# Learned estimates of DFT results for known or invented materials (not simulated directly)

With ML-DFT-r2SCAN, we obtain for O2Sc4Se (space group R-3m, #166) a zero-point vibrational energy of 46.7 meV/atom.
With ML-DFT-r2SCAN, we obtain for PSc (space group Fm-3m, #225) a zero-point vibrational energy of 45.4 meV/atom.
With ML-DFT-r2SCAN, we obtain for BaO12Se4Y2 (space group P-1, #2) a zero-point vibrational energy of 63.2 meV/atom.
Calculations on ordered Ba0.75Ca0.25S (space group P4/mmm, #123) with ML-r2SCAN+rVV10 yield a zero-point vibrational energy of 26.7 meV/atom.
Calculations on As4Ca6Ge2S6Se5 (space group P21, #4) with ML-r2SCAN+rVV10 yield a zero-point vibrational energy of 32.0 meV/atom.
Calculations on Cd2MgS3Te2Zn2 (space group P3m1, #156) with ML-DFT-r2SCAN yield a zero-point vibrational energy of 30.3 meV/atom.
With ML-DFT-r2SCAN, we obtain for K3SbSe3 (space group P213) a zero-point vibrational energy of 20.3 meV/atom.
Calculations on Br5NaPb2 (space group I4/mcm, #140) with ML-r2SCAN+rVV10 yield a zero-point vibrational energy of 15.5 meV/atom.
With ML-DFT-r2SCAN, we obtain for Ge2LuMg2 (space group I4/mmm, #139) a zero-point vibrational energy of 30.7 meV/atom.
Calculations on Ga3NdO6 (space group C2/c, #15) with ML-DFT-r2SCAN yield a zero-point vibrational energy of 67.4 meV/atom.
Calculations on Br2CaO2Pb2 (space group C2/m, #12) with ML-DFT-r2SCAN yield a zero-point vibrational energy of 33.4 meV/atom.
With ML-DFT-r2SCAN, we obtain for As11Fe3La6Sn3 (space group Pmm2, #25) a zero-point vibrational energy of 24.5 meV/atom.
Calculations on Nb2O9Sr3Zn (space group P-3m1, #164) with ML-r2SCAN+U yield a zero-point vibrational energy of 56.6 meV/atom.
Calculations on GeLa2NiO6 (space group P21/c, #14) with ML-r2SCAN+U yield a zero-point vibrational energy of 59.7 meV/atom.
Calculations on Al2Au3In2ScSn (space group P-6m2, #187) with ML-DFT-r2SCAN yield a zero-point vibrational energy of 24.4 meV/atom.
Calculations on Hf4Ga6Ag3Ir (space group Pnma) with ML-DFT-r2SCAN yield a zero-point vibrational energy of 25.4 meV/atom.
Calculations on MgO4Sm2 (space group P3, #143) with ML-DFT-r2SCAN yield a zero-point vibrational energy of 59.0 meV/atom.
Calculations on Cr4O11Zr4 (space group P1, #1) with ML-DFT-r2SCAN yield a zero-point vibrational energy of 63.7 meV/atom.
Calculations on H2NaO4Sb (space group Pna21, #33) with ML-DFT-r2SCAN yield a zero-point vibrational energy of 125 meV/atom.
With ML-DFT-r2SCAN, we obtain for Ca11Ce2N10 (space group P42/mnm, #136) a zero-point vibrational energy of 49.7 meV/atom.
Calculations on HfN4Zn4 (space group Pnnm, #58) with ML-DFT-r2SCAN yield a zero-point vibrational energy of 58.3 meV/atom.
With ML-r2SCAN+rVV10, we obtain for Ca2Ge3HgTe6 (space group R-3m, #166) a zero-point vibrational energy of 18.5 meV/atom.
With ML-DFT-r2SCAN, we obtain for O6RuSbTi (space group P312, #149) a zero-point vibrational energy of 72.6 meV/atom.
With ML-DFT-r2SCAN, we obtain for CuNaO4P (space group P2/m, #10) a zero-point vibrational energy of 81 meV/atom.